Estimated by a model fitted to DFT

formula, symmetry, system, functional, result
Al2O3, -, "substitutional Mn on the Al sublattice diffusing with a Al vacancy carrying total charge +1, corundum", estimated r2SCAN, energy barrier for diffusion (excluding formation) 2.96 eV
silicon, -, interstitially diffusing Sc in charge state +3, ML-predicted r2SCAN, diffusion barrier 1.56 eV
ZnTe, F-43m, "Ge migration by the interstitial mechanism, zinc-blende, charge +1", ML-predicted HSE06, migration barrier 0.67 eV
Sc2O3, -, "0 state of Pt_int, bixbyite", ML-estimated HSE06, long-range migration barrier 1.52 eV
MoS2, -, "diffusing O interstitials carrying total charge 0, bulk 2H", estimated r2SCAN, kinetic barrier to long-range diffusion 1.28 eV
CdTe, -, "Ti interstitial carrying total charge +1, zinc-blende", surrogate r2SCAN, migration enthalpy 1.03 eV
BAs, F-43m, "vacancy-mediated La diffusion, zinc-blende, on B's site, paired with a vacancy of B, charge -3", surrogate r2SCAN, activation energy for migration 3.79 eV
zircon-type ZrSiO4, I41/amd, "interstitial vanadium diffusion, +3 charge state", estimated HSE06 hybrid DFT, migration barrier 0.63 eV
monoclinic ZrO2, -, "As_O with a neighbouring V_O, q = +1", ML-r2SCAN, activation energy for migration 2.61 eV
cubic BN, -, Be_i carrying total charge +2, ML-estimated r2SCAN, migration energy 1.81 eV
rock-salt MgO, -, interstitial Mn atoms with charge 0, ML-r2SCAN, migration enthalpy 0.27 eV
C, -, "Lu_C–V_C complex in charge state +3, diamond-cubic", ML-HSE06, energy barrier for diffusion (excluding formation) 8.7 eV
Si3N4, -, "interstitially diffusing Al [-1], β-phase", estimated HSE06, migration barrier 0.48 eV
TiO2, P42/mnm, "interstitially diffusing Ru in the +3 charge state, rutile", ML-predicted r2SCAN, migration barrier 2.19 eV
monoclinic HfO2, -, interstitial Ag atom [0], ML-estimated r2SCAN, activation energy for migration 1.86 eV
YOF, R-3m, "Na in interstitial configuration carrying total charge +1, rhombohedral", ML-estimated r2SCAN, migration enthalpy 1.4 eV